A machine-learned model estimated all of the following values to approximate the stated functional; they are not calculations or measurements. Some random noise has been added.

As for Cu(001) deposited over 1.4e15 atoms/cm² of Si on Sr-ended cubic perovskite-type SrMoO3(001) (remark: this method has passed no lab check, and failed one on pairs that react), the relaxed separation work (lower of the values for leaving the impurity on the film or on the substrate) with estimated r2SCAN+rVV10 comes out at 1.21 J/m².
Property: relaxed separation work; system: Pd(001)/MgO(110) (rock salt structure) with 14.1 atoms/nm² of C between film and substrate (remark: not checked against measurements); estimated r2SCAN value: about 1.4 J/m2.
For the Cu(111)/HfSiO4(100) (zircon structure) boundary decorated with O at a dose of 7.7e14 cm^-2 (remark: not checked against measurements), estimated r2SCAN gives the separation energy per unit area (after relaxation, impurity kept on the side that minimizes the energy) as 1.30 J/m2.
Checked the estimated HSE06 defect binding energy (pair and separate parts all uncharged, positive means bound) for the 1NN complex of the Sr_Si substitutional defect with C at an interstitial site in SiGe, ordered as zinc blende (the real alloy is random) and got about 1.2 eV.
Here the pair binding strength (energy by which the neutral pair lies below its separate neutral constituents) for Ge on the Si sublattice and the Pd_i defect on neighbouring sites in Si is given by estimated HSE06 as 0.07 eV.
